# A fitted model's guesses for materials that may not exist (not calculations)

* amorphous La51Si49 oxynitride with 12% N: ML-hybrid DFT (HSE06) (remark: a learned potential made the glass) estimated gap with tail states 4.78 eV
* Bi1 Pt2 Sn1 (Pmn2<sub>1</sub>, orthorhombic): ML-r2SCAN+rVV10 shear modulus 38.0 GPa
* argyrodite Li<sub>6</sub>O(PO<sub>4</sub>)Br: ML-DFT (r2SCAN) (remark: without LO-TO splitting) highest zone-center phonon frequency 1035 cm⁻¹
* In4 Pd1 Sr1 (Cmcm, orthorhombic), (010) face: ML-RPBE surface energy 0.50 J/m²